Ba$_{8}$P$_{5}$Cl (I-4)
functional: ML-HSE
predicted least direct gap: 1.75 eV

Mg$_{7}$Zn$_{3}$Hg$_{4}$Te$_{2}$O$_{20}$ (R-3)
functional: ML-r2SCAN with spin–orbit coupling
valence spin splitting: 0.00 meV

Y$_{4}$GeBiTe$_{2}$ (P2/m)
functional: ML-r2SCAN+rVV10
resistivity times mean free path along best axis: 28.4 ×10⁻¹⁶ Ω m²

amorphous Si$_{83}$Sb$_{9}$Se$_{8}$
functional: ML-r2SCAN+rVV10
remark: a learned potential made the glass
mean bond length: 2.431 Å